Estimates for ideal, clean interfaces

surrogate r²SCAN+rVV10 run on Tm(10-11)/Os(0001) finished: ideal work of separation = 4.23 J/m^2